Approximate values from a learned model for known or invented materials.

BaRh₂AsP (space group I4mm, No. 107) by ML-DFT-r2SCAN → elastic constant C44 34.8 GPa
YCo₂S₂ (space group I4/mmm, No. 139) by ML-DFT-r2SCAN → elastic constant C44 53.8 GPa